{"formula": "InGaAs (In content 56.25%)/In0.375Al0.25Ga0.375As heterojunction, coherently strained to (001)-oriented AlAs0.6875Sb0.3125", "xc": "ML-HSE06 + spin-orbit coupling", "remark": "this method failed a lab check", "electron barrier from the first layer into the second [eV]": 0.32}
{"formula": "In0.1875Ga0.8125As/In0.5625Al0.4375P on GaAs(001)", "xc": "ML-HSE06 + spin-orbit coupling", "remark": "this method failed a lab check", "electron barrier from the first layer into the second [eV]": 0.40}
{"formula": "In0.5Ga0.5As0.9375P0.0625/InAs heterojunction, coherently strained to (001)-oriented InP", "xc": "ML-HSE06 + spin-orbit coupling", "remark": "this method failed a lab check", "electron barrier from the first layer into the second [eV]": -0.21}
{"formula": "Si0.125Ge0.875/Al0.25Ga0.75As on Ge(110)", "xc": "ML-HSE06 + spin-orbit coupling", "remark": "this method failed a lab check", "electron barrier from the first layer into the second [eV]": 0.18}
{"formula": "ZnCdSe (Zn content 87.5%)/SiGe (Ge content 96.875%) heterojunction, coherently strained to (001)-oriented GaAs", "xc": "ML-HSE06 + spin-orbit coupling", "remark": "this method failed a lab check", "electron barrier from the first layer into the second [eV]": 0.03}
{"formula": "Ge/In0.5Ga0.5As0.8125P0.1875 heterojunction, coherently strained to (001)-oriented InAs0.9375P0.0625", "xc": "ML-HSE06 + spin-orbit coupling", "remark": "this method failed a lab check", "electron barrier from the first layer into the second [eV]": 0.11}
{"formula": "InAsP (P content 87.5%)/InAlAs (In content 56.25%) heterojunction, coherently strained to (001)-oriented GaSb", "xc": "ML-HSE06 + spin-orbit coupling", "remark": "this method failed a lab check", "electron barrier from the first layer into the second [eV]": 0.15}
{"formula": "In0.1875Al0.125Ga0.6875As/GaAs heterojunction, coherently strained to (001)-oriented GaP", "xc": "ML-HSE06 + spin-orbit coupling", "remark": "this method failed a lab check", "electron barrier from the first layer into the second [eV]": 0.14}
{"formula": "In0.6875Al0.125Ga0.1875P/In0.5Al0.5As0.8125P0.1875 heterojunction, coherently strained to (110)-oriented InP", "xc": "ML-HSE06 + spin-orbit coupling", "remark": "this method failed a lab check", "electron barrier from the first layer into the second [eV]": 0.18}
{"formula": "In0.5625Ga0.4375As0.3125P0.6875/CdS on GaSb(001)", "xc": "ML-HSE06 + spin-orbit coupling", "remark": "this method failed a lab check", "electron barrier from the first layer into the second [eV]": 0.02}
{"formula": "Al0.6875Ga0.3125As0.5625P0.4375/GaAs0.875Sb0.125 on GaAs(001)", "xc": "ML-HSE06 + spin-orbit coupling", "remark": "this method failed a lab check", "electron barrier from the first layer into the second [eV]": -0.08}
{"formula": "InP/HgCdS (Hg content 12.5%) heterojunction, coherently strained to (001)-oriented CdS", "xc": "ML-HSE06 + spin-orbit coupling", "remark": "this method failed a lab check", "electron barrier from the first layer into the second [eV]": -0.35}